Crystal & Space group & Case & Method & Remark & Result \\
\hline
N$_2$OTaY & P$\bar{1}$ & - & ML-r²SCAN+U & - & effective mass of holes 1.9 mₑ \\
Cd$_4$Mn$_3$PoTe$_6$ & Pm & - & ML-DFT-r2SCAN & - & clamped-ion permittivity ε$_∞$ computed with the r2SCAN functional 7.5 \\
glassy 33.3Ta$_2$O$_5$-41.3BaO-25.3HfO$_2$ (mol%) & - & - & ML-r²SCAN with HSE06's shift & a learned potential made the glass; this method failed a lab check & estimated Tauc gap 5.1 eV \\
Zn$_{0.125}$Cd$_{0.875}$Se/germanium, strained to Ge (001) & - & - & ML-HSE06 + SOC & this method failed a lab check & conduction band offset ΔE$_c$ (positive if lower in Zn$_{0.125}$Cd$_{0.875}$Se) 0.5 eV \\
Nb2WO5Br6 & C2 & (100) surface & ML-r²SCAN+D4 & - & VBM depth below vacuum 7.1 eV \\
cubic sodium chloride (100) covered by monoclinic vanadium tetrasulfide (010) & - & - & ML-r²SCAN+rVV10 & this method failed a lab check & work of separation 0.2 J m⁻² \\
amorphous Si48K26Al22Sr4 oxide & - & - & ML-DFT-r2SCAN & a learned potential made the glass & static k value 6.1 \\
AsBeSb & P4$_1$2$_1$2 & (110) surface, from the bulk band edges & ML-DFT-HSE06 & - & VBM depth below vacuum 5.1 eV \\
CuMg2AlSe4 & I-42m & Mg on Al's site & ML-r²SCAN with HSE06 band edges & further charges may be stable & trap level E$_t$ − E$_v$ (0/-) 0.6 eV \\
Cd3Ru on amorphous HfO2 & - & - & ML-DFT-r2SCAN & a learned potential made the glass; this method failed a lab check & effective workfunction Φ$_{eff}$ 3.8 eV \\
Co$_2$GaNb & Fm$\bar{3}$m & (110) surface & ML-DFT-r2SCAN & - & surface energy 2.4 J m⁻² \\
Nb$_3$O$_{25}$Sr$_9$W$_2$Zr$_3$ & C2 & - & ML-DFT-PBEsol & - & resistivity ρ at 300 K 48 micro-ohm cm \\
F$_5$OSc$_3$Te & Pm & - & ML-GW (G0W0 from r²SCAN) & - & estimated E$_{gap}$ 3.4 eV \\
Ca5InSnN5 & R3m & - & ML-DFT-r2SCAN & - & clamped-ion permittivity ε$_∞$ computed with the r2SCAN functional 6.8 \\
LuMg$_3$N$_3$ & P6$_3$/mmc & - & ML-DFT-HSE06 & - & high-frequency relative permittivity 5.4 \\
Nd$_2$GeS & C2/c, no. 15 & (010) surface plane & ML-r²SCAN+rVV10 & - & WF 3.6 eV \\
ML gallium(II) sulfide contacted by titanium nitride (110) & - & - & ML-r²SCAN+rVV10 & - & unrelaxed work of adhesion 1.9 J m⁻² \\
Cr$_2$Ga$_9$Mg$_4$Pd$_9$ & Pmm2 & - & ML-DFT-r2SCAN & - & estimated E$_{gap}$ 0.0 eV \\
BiY$_5$Zn$_2$ & I4/mcm & - & ML-DFT-r2SCAN & - & formation energy from the elements -0.5 eV per atom \\
titanium(0001)/Sr-terminated orthorhombic perovskite-type strontium stannate (010) interface & - & - & ML-r²SCAN+rVV10 & this method failed a lab check & work of separation 2.2 J m⁻² \\
La4N2Te2S & C2/m & - & ML-DFT-r2SCAN & - & m$_e$* 0.9 mₑ \\
Sr2La3O7 & Pbcm & at 300 K & ML-DFT-r2SCAN & - & isotope-pure lattice thermal conductivity (LTC) 1.9 W m-1 K-1 \\
orthorhombic strontium bismuth tantalate (110) deposited on tetragonal silver aluminum sulfide (103) & - & - & ML-r²SCAN+rVV10 with HSE06 band edges & - & valence band offset ΔE$_v$ (positive if lower in AgAlS$_2$) -1.9 eV \\
BiNiTm & Cm & bismuth self-interstitial & ML-DFT-HSE06 & further charges may be stable; 4f levels left out & trap level E$_t$ − E$_v$ (+/0) 0.2 eV \\